Predictions of a model fitted to DFT for known or invented materials:

KPtS$_{4}$Tb [P4$_{2}$/mnm] | ML-r2SCAN+rVV10 | cell volume per atom: 23.8 Å3/atom